These calculated values have been blurred a little, so none is exact

m-HfO₂, (Ta(Hf)–Sc(Hf)) defect complex
functional: approximate HSE06
binding energy (positive if they attract) (between neutral defects): 4.74 eV